Cu₃Au(111) on a spinel-type ZnGa₂O₄(001) substrate by ML-r²SCAN+rVV10 with HSE06 band edges → n-type Schottky barrier height 1.29 eV